Machine-learning estimates for materials that may not exist (not first-principles results)

(111) As₃Zn surface (Pm3̄m); ML-r2SCAN; *CO adsorption energy ΔE from r2SCAN: -0.32 eV
V₃Sb/AlGaN₂ (0001) metal-semiconductor junction; ML-r2SCAN; interfacial energy γ: 0.92 J/m²
amorphous Al–Sc–O (24 at.% Al, 16 at.% Sc and 60 at.% O); an ML model of a learned potential; density: 3.34 g/cm³
(202̄5) Ag₃KNa₂P₂ surface (R3̄m); ML-r2SCAN+D4; IP: 3.17 eV
CuNaO₂ (Amm2); ML-r2SCAN+U; shear modulus: 32.4 GPa
K2PbNpO6 (Fm-3m), at 300 K; ML-r2SCAN; lattice thermal conductivity without isotope scattering: 4.8 W/m-K
a-SiO₂/a-HfO₂ heterostructure with a ternary oxide interlayer of 75 cation% Tb and 25 cation% W; ML-r2SCAN (remark: a learned potential made the glass; this method failed a lab check; the HfO2 is largely crystalline); ΔV_th: -0.287 V
As dissolved in Mo at 650 K; ML-r2SCAN; ΔG_seg at grain boundaries: -1.22 eV
(010) Ni₆Pd₈Sn₂SrTi surface (Immm); ML-r2SCAN; r2SCAN-calculated nitrogen adsorption energy ΔE_N: 0.64 eV
amorphous Si–Zr–O–N (28.9 at.% Si, 10.2 at.% Zr, 26.2 at.% O and 34.7 at.% N); ML-r2SCAN+rVV10 (remark: a learned potential made the glass); density: 3.58 g/cm³
monolayer HfS2 on NiAl(110); ML-r2SCAN+rVV10 with HSE06 band edges (remark: this method failed a lab check); n-type Schottky barrier height: 0.31 eV
amorphous In–Hf–O (35.8 at.% In, 3.5 at.% Hf and 60.7 at.% O); ML-r2SCAN+rVV10 (remark: a learned potential made the glass); formation energy per atom: -1.99 eV atom⁻¹
As₂RbS₇V (C2); ML-HSE06; electronic dielectric constant: 5.00
film of a-Ta₀.₈Ba₀.₂O₂.₂ on monolayer WSe₂; ML-r2SCAN with hybrid band edges (remark: a learned potential made the glass; this method failed a lab check); CBO (Ta₀.₈Ba₀.₂O₂.₂ relative to WSe₂): 0.93 eV
CSb (P3̄m1), paired Sb-on-C and C-on-Sb antisites, charge: 0; ML-r2SCAN+rVV10; antisite pair formation energy (nearby sites): 4.34 eV
MoSi2 on AlAs(001); ML-r2SCAN; interfacial energy γ: 2.14 J/m²